Surrogate-model predictions

With ML-r²SCAN+rVV10, we obtain for I4$_{1}$/amd NbBO$_{4}$ (110) on top of Pm$\bar{3}$m SrTiO$_{3}$ (100) a work of separation of 1.31 J/m².

Calculations on Pm-3n V3Ge(100) on Pm-3n Nb3Au(100) with ML-r²SCAN+rVV10 yield a work of separation of 4.11 J/m².

With ML-r²SCAN+rVV10, we obtain for Cmcm SrSn (010) on top of Im$\bar{3}$m Mo (111) a work of separation of 1.75 J/m².

Calculations on Cmcm BaPd(010) on Im-3m Na(110) with ML-r²SCAN+rVV10 yield a work of separation of 0.45 J/m².

With ML-r²SCAN+rVV10, we obtain for the K (110)–SnO2-terminated BaSnO$_{3}$ (001) interface (remark: this method failed a lab check: a work of adhesion's change between two substrates) a work of separation of 1.71 J/m².

Calculations on P6$_{3}$/mmc Be (0001) on top of P6$_{3}$/mmc Tc (10$\bar{1}$0) with ML-r²SCAN+rVV10 yield a work of separation of 4.29 J/m².

Calculations on R$\bar{3}$m PtCoO$_{2}$ (0001) on top of P4$_{2}$/mnm MoO$_{2}$ (101) with ML-r²SCAN+rVV10 yield a work of separation of 3.99 J/m².

Calculations on I4$_{1}$md TaP (001) on top of Fm$\bar{3}$m AgBr (100) with ML-r²SCAN+rVV10 (remark: this method failed a lab check: work of separation) yield a work of separation of 2.28 J/m².

Calculations on Cmc21 Sr2Nb2O7(010) on P-43m Cu3NbSe4(110) with ML-r²SCAN+rVV10 yield a work of separation of 0.64 J/m².

With ML-r²SCAN+rVV10, we obtain for F$\bar{4}$3m ZnTe (110) on top of Fm$\bar{3}$m Cs$_{2}$ZrCl$_{6}$ (100) a work of separation of 0.14 J/m².

Calculations on I4/mmm Pt$_{2}$Si (112) on top of Immm K$_{2}$PtS$_{2}$ (001) with ML-r²SCAN+rVV10 (remark: this method failed a lab check: work of separation) yield a work of separation of 0.57 J/m².

Calculations on Pm$\bar{3}$m ScPt$_{3}$ (110) on top of Fm$\bar{3}$m YP (100) with ML-r²SCAN+rVV10 yield a work of separation of 2.75 J/m².

Calculations on Fm$\bar{3}$m AgBr (100) on top of Ibam Na$_{3}$AgO$_{2}$ (110) with ML-r²SCAN+rVV10 yield a work of separation of 0.91 J/m².

Calculations on I4/mcm Ni$_{2}$B (101) on top of P4/mbm V$_{3}$B$_{2}$ (110) with ML-r²SCAN+rVV10 yield a work of separation of 5.17 J/m².

Calculations on Pm$\bar{3}$m HoTl (110) on top of P6$_{3}$/mmc Ta$_{4}$AlC$_{3}$ (0001) with ML-r²SCAN+rVV10 yield a work of separation of 3.1 J/m².

Calculations on P4$_{2}$/nmc ZrO$_{2}$ (100) on top of Fm$\bar{3}$m MgS (100) with ML-r²SCAN+rVV10 yield a work of separation of 0.67 J/m².